Machine-learning estimates, not calculations

Q: What does surrogate r2SCAN+rVV10 give for Fm-3m BaO(100) on R-3m MgB9N(0001)?
A: The work of separation per unit area is 0.89 J/m².

Q: What does surrogate r2SCAN+rVV10 give for a film of β-BiF3(100) on orthorhombic Ag2BaSnS4(001)?
A: The work of separation per unit area is 0.57 J/m².

Task: estimate the surrogate r2SCAN+rVV10 result for a film of hexagonal Re(0001) on hexagonal Zr5Al3C(10-10).
Answer: work of separation per unit area 4.08 J/m²

Q: What does surrogate r2SCAN+rVV10 give for a film of CsCl-type HoMg(100) on trigonal TiSe2(0001)?
A: The work of separation per unit area is 2.38 J/m².

Q: What does surrogate r2SCAN+rVV10 give for a film of orthorhombic CaTi2O4(010) on cubic YZn(100)?
A: The work of separation per unit area is 2.45 J/m².

Task: estimate the surrogate r2SCAN+rVV10 result for a film of orthorhombic Cr3C2(001) on bct In(101).
Answer: work of separation per unit area 2.61 J/m²

Q: What does surrogate r2SCAN+rVV10 give for a film of hexagonal Zr3Al3C5(0001) on cubic BeS(111)A (remark: this method failed a lab check: work of separation)?
A: The work of separation per unit area is 2.36 J/m².

Q: What does surrogate r2SCAN+rVV10 give for I41/a BaWO4(001) on P63/mmc MoSe2(0001)?
A: The work of separation per unit area is 0.34 J/m².

Q: What does surrogate r2SCAN+rVV10 give for a film of cubic Pd3Sn(100) on tetragonal PbClF(001) (remark: this method failed a lab check: work of separation)?
A: The work of separation per unit area is 0.89 J/m².

Task: estimate the surrogate r2SCAN+rVV10 result for P6/mmm NbB2(0001) on P21/c Co2Al9(101).
Answer: work of separation per unit area 4.49 J/m²

Q: What does surrogate r2SCAN+rVV10 give for a film of orthorhombic perovskite BaTiO3(010) on cubic LiBr(100)?
A: The work of separation per unit area is 0.63 J/m².

Q: What does surrogate r2SCAN+rVV10 give for Pm-3m Sr3SnO(100) on I41md TaAs(001)?
A: The work of separation per unit area is 2.04 J/m².